Surrogate-model predictions

Calculations on the Li-Ni pair (Li_i–Ni_i) in monoclinic hafnium oxide with ML-HSE (remark: shallow levels aren't counted) yield a transition level above valence band (+2/+1) of 2.98 eV.
Calculations on the Ag-Te pair (Ag_Ga–Te_P) in zinc-blende gallium phosphide [F-43m, no. 216] with ML-predicted HSE yield a binding energy (positive if they attract) (between neutral defects) of 2.6 eV.